formula; theory; remark; predicted Tauc gap [eV]
amorphous Sb14Sn13Se73; ML-r2SCAN with HSE06's shift; "a learned potential made the glass; this method failed a lab check"; 1.2
amorphous 57HfO2-43GeO2 (mol%); ML-r2SCAN with HSE06's shift; "a learned potential made the glass; this method failed a lab check"; 5.1